Compound & Theory & Remark & Static dielectric constant ε_0 \\
\hline
a-Hf15.2Zr12.1Al8.2O60N4.5 & ML-DFT-r2SCAN & a learned potential made the glass & 19.3 \\
a-Si25.8Al4.9B4.2O65.2 & ML-DFT-r2SCAN & a learned potential made the glass & 4.02 \\